Rough figures, taken from calculations and perturbed at random.

For a system consisting of In0.125Al0.8125Ga0.0625Sb/Ga0.25Al0.75Sb, pseudomorphic on GaSb(110), the approximate HSE06 + spin-orbit coupling VBO (In0.125Al0.8125Ga0.0625Sb − Al0.75Ga0.25Sb) is about 0.25 eV.
Result for Zr interstitial migration in ordered crystalline IGZO (P2/m, q = +4) (remark: In r2SCAN a form with the displaced host atom further from the guest, or the host further rearranged, lies up to 0.9 eV below the lowest compact form), approximate HSE06 hybrid DFT level, migration barrier Em in the [0 1 0] direction: about 1.77 eV.
In the approximate HSE06 hybrid DFT description of the Y-Y pair (Y_Hf–Y_Hf) in monoclinic hafnia, the (1−/2−) CTL above the VBM is 0.96 eV.
Evaluating the CBO (ZnTe − MgS0.3125Te0.6875) for MgTe0.6875S0.3125/zinc telluride, pseudomorphic on GaSb(001) with approximate HSE06 + spin-orbit coupling gives about -0.4 eV.
What does approximate PBE0 give for the (1−/2−) CTL above the VBM of the Ge-Zr pair (Ge_Al–Zr_Al) in aluminum nitride (remark: the host may rearrange around Ge_Al–Zr_Al(-2))? 5.70 eV.
The impurity energy in bulk germanium relative to bulk silicon that approximate r2SCAN meta-GGA assigns to F in an interfacial interstitial site of the Ge-on-Si(001) heterostructure (1.69×10¹⁴ atoms/cm²) is about 0.00 eV.
Modelling B on C's site next to B on Si's site in 4H-SiC (P63mc) with approximate r2SCAN meta-GGA, one finds that the lowest calculated energy vs. the NN pair (charge -2, separation 3.61 Å) is -0.04 eV.
Q: What is the approximate r2SCAN with HSE06 band edges p-SBH for a film of Pt3Zn on SiGe(001) (remark: this method failed its lab check)? A: about 0.1 eV.
Approximate r2SCAN meta-GGA puts the highest transition state energy for dopant hopping for Zn-vacancy-assisted migration of Zn-site Ti in zinc selenide (q = 0) at about 0.9 eV.
For the Al-Sc pair (Al_Ti–Sc_Ti) in tetragonal STO (remark: sensitive to the host's soft mode; the perfect host can distort, which the reference lacks), the complex binding energy for Al_Ti′ + Sc_Ti′ -> (Al_Ti-Sc_Ti)′′ (positive if bound) at the approximate r2SCAN meta-GGA level of theory is -0.18 eV.
This section concerns Nb2AlC on AlSb(001) (remark: this method failed its lab check), whose p-SBH in approximate r2SCAN with HSE06 band edges is about 0.9 eV.
Density functional theory with approximate r2SCAN+rVV10 with HSE06 band edges puts the VBO (PtSSe − Mo0.5W0.5Te2) for 1L-W0.5Mo0.5Te2/1L-PtSSe (remark: this method failed a lab check: barrier for holes) at about -1.38 eV.
In approximate r2SCAN+rVV10, the ideal work of separation associated with lithium antimonide (110) [Fm-3m] on top of tetraindium tritelluride (010) [Pnnm] is about 0.58 J m⁻².
Turning to In0.5Al0.5As on InP(001) with Cl incorporated interstitially at the interface (1.43×10¹⁴ atoms/cm²) (remark: a nearly equal site gives another shift), the approximate HSE06 hybrid DFT shift of the VBO and CBO (In0.5Al0.5As − InP) amounts to -0.07 eV.
